Estimates, from a fitted model

For each compound: ML-estimated volume per atom V₀ [Å³]; ML-estimated thermal conductivity [W/(cm K)]; ML-estimated melting point T_m [kelvins]
LaTiVBi2O9 (Pbam) 13.38 0.012 1400
Na3Ag3Nb2O8 13.90 0.013 1100
Pr2Ag3B3O9 12.84 0.016 1300
K0.97Ag0.03H2C3BrO3 13.97 0.016 530
LiCeP2K2CO7 (P21/c) 14.46 0.017 1300
ScRhSi 15.78 0.13 2100
Mn2Sn5 21.0 0.09 850
KGaTe2 32.2 0.013 1000